Surrogate-model predictions

According to ML-predicted r2SCAN, interstitially diffusing Cu, q = 0 in WS2 (bulk 2H) has a kinetic barrier to long-range diffusion of 0.65 eV.